Estimates for ideal, clean interfaces

ML-r²SCAN+rVV10 run on tetragonal molybdenum disilicide (110)/cubic lead telluride (111) (remark: this method failed a lab check: work of separation) finished: work of separation = 1.13 J/m²
ML-r²SCAN+rVV10 run on Zn(0001) on AlN(10−10) (wurtzite structure) (remark: this method failed its lab check) finished: work of separation = 1.5 J/m²
ML-r²SCAN+rVV10 run on Cr(110) on N-ended MoN(11−20) (δ-MoN structure) (remark: this method has passed no lab check, and failed one on pairs that react) finished: work of separation = 3.36 J/m²
ML-r²SCAN+rVV10 run on Pbca ZnAs(010) on Cmc21 BaZnF4(110) finished: work of separation = 0.57 J/m²
ML-r²SCAN+rVV10 run on antimony (0001)/calcium molybdate (112) (remark: this method failed a lab check: a work of adhesion's change between two substrates) finished: work of separation = 0.3 J/m²
ML-r²SCAN+rVV10 run on orthorhombic magnesium orthosilicate (010)/rhombohedral KNdTe2 (10-14) finished: work of separation = 1.17 J/m²
ML-r²SCAN+rVV10 run on rhombohedral tellurium trioxide (0001)/rhombohedral ZnPdF6 (0001) finished: work of separation = 1.6 J/m²
ML-r²SCAN+rVV10 run on ruthenium aluminide (110)/molybdenum mononitride (10−10) (remark: this method has passed no lab check, and failed one on pairs that react) finished: work of separation = 3.26 J/m²
ML-r²SCAN+rVV10 run on cubic ScRh3 (100)/tetragonal magnesium germanium arsenide (001) (remark: this method failed a lab check: work of separation) finished: work of separation = 3.28 J/m²
ML-r²SCAN+rVV10 run on I4/mcm CuAl2(110) on P-3m1 Sc2C(01-11) finished: work of separation = 2.24 J/m²
ML-r²SCAN+rVV10 run on Fm-3m PtIn2(111) on R-3m Sr2NI(10-14) (remark: this method failed a lab check: work of separation) finished: work of separation = 0.86 J/m²
ML-r²SCAN+rVV10 run on orthorhombic V6Si5 (011)/orthorhombic gold(III) oxide (110) (remark: this method failed a lab check: work of separation) finished: work of separation = 5.78 J/m²
ML-r²SCAN+rVV10 run on orthorhombic SrSn (111)/cubic indium monotelluride (110) finished: work of separation = 1.02 J/m²
ML-r²SCAN+rVV10 run on tetragonal zirconium silicon sulfide (001)/tetragonal TaRu (101) finished: work of separation = 1.98 J/m²
ML-r²SCAN+rVV10 run on P6/mmm BaAg5(0001) on Pm-3n V3Sn(100) finished: work of separation = 2.16 J/m²
ML-r²SCAN+rVV10 run on cubic zirconium dodecaboride (100)/rhombohedral Bi2Te2Se (0001) (remark: this method failed a lab check: work of separation) finished: work of separation = 0.72 J/m²
ML-r²SCAN+rVV10 run on Fm-3m Ag(110) on R-3m SrSn2As2(0001) finished: work of separation = 0.99 J/m²
ML-r²SCAN+rVV10 run on I41/amd Sn(110) on Im-3m Nb(100) finished: work of separation = 3.25 J/m²
ML-r²SCAN+rVV10 run on hexagonal zinc oxide (10-10)/hexagonal aluminum nitride (11-20) finished: work of separation = 2.15 J/m²
ML-r²SCAN+rVV10 run on cubic Sr3SnO (100)/orthorhombic zirconium monosilicide (111) finished: work of separation = 1.4 J/m²
ML-r²SCAN+rVV10 run on cubic HfRu (100)/trigonal BaMg2Bi2 (0001) (remark: this method failed a lab check: work of separation) finished: work of separation = 2.42 J/m²
ML-r²SCAN+rVV10 run on P63/mcm Zr5Si3(10-10) on P63/mmc Zr(0001) finished: work of separation = 3.72 J/m²
ML-r²SCAN+rVV10 run on tetragonal ditantalum boride (001)/cubic HoHg (100) finished: work of separation = 3.47 J/m²
ML-r²SCAN+rVV10 run on I4/mmm Pt2Si(100) on R-3m Bi(01-15) finished: work of separation = 1.39 J/m²
ML-r²SCAN+rVV10 run on tetragonal tribarium silicate (001)/rhombohedral RbHoO2 (10-14) finished: work of separation = 0.95 J/m²
ML-r²SCAN+rVV10 run on tetragonal zirconium dihydride (101)/orthorhombic CaPtO3 (001) (remark: this method failed a lab check: work of separation) finished: work of separation = 2.82 J/m²
ML-r²SCAN+rVV10 run on cubic hafnium carbide (100)/cubic BaMoO3 (100) finished: work of separation = 1.92 J/m²
ML-r²SCAN+rVV10 run on hexagonal ThNi2 (10-10)/hexagonal Ta3AlC2 (0001) finished: work of separation = 5.05 J/m²
ML-r²SCAN+rVV10 run on Pnnm InS(100) on R-3m LaCuO2(01-12) finished: work of separation = 0.5 J/m²
ML-r²SCAN+rVV10 run on tetragonal zirconium silicate (100)/orthorhombic indium vanadate (010) finished: work of separation = 2.09 J/m²
ML-r²SCAN+rVV10 run on tetragonal Zr5Te4 (110)/cubic manganese selenide (100) (remark: this method failed a lab check: work of separation) finished: work of separation = 0.92 J/m²
ML-r²SCAN+rVV10 run on cubic beryllium carbide (111)/rhombohedral CaSnF6 (11-20) finished: work of separation = 1.04 J/m²